Predictions of a model fitted to DFT for real and hypothetical materials

## Zn3Cd3Sb2Te2Se2 (Cmcm), (113) surface
ML-r2SCAN+rVV10 results
surface formation energy: 0.47 J/m²

## (110) Ta₈SbS surface (P4mm, No. 99)
ML-r2SCAN+rVV10 results
surface formation energy: 2.07 J/m²

## FeIn2Te4 (C2/m), (20-1) surface
ML-r2SCAN results
surface formation energy: 0.13 J/m²

## (211) SrCaTiPbO₆ surface (Pc, No. 7)
ML-r2SCAN results
surface formation energy: 1.12 J/m²

## (0001) SrSc₂Fe₉ surface (P3m1, No. 156)
ML-r2SCAN results
surface formation energy: 1.24 J/m²

## (101) Ta₂₈NbSnIrPt surface (I4mm, No. 107)
ML-r2SCAN results
surface formation energy: 2.69 J/m²

## (110) Ti₂ReTc₂C₃ surface (I4/mmm, No. 139)
ML-r2SCAN results
surface formation energy: 2.02 J/m²

## Zr2Sn (P2/m), (111) surface
ML-r2SCAN results
surface formation energy: 1.51 J/m²

## Lu3HgSn6 (Pm-3n), (221) surface
ML-r2SCAN+rVV10 results
surface formation energy: 0.81 J/m²

## VAu3Sn2 (Pnma), (011) surface
ML-r2SCAN results
surface formation energy: 0.84 J/m²

## Hf15Ti10Al6Si9 (C2/m), (010) surface
ML-PBEsol results
surface formation energy: 2.22 J/m²

## P2NiO3 (P4/mmm), (001) surface
ML-r2SCAN results
surface formation energy: 0.21 J/m²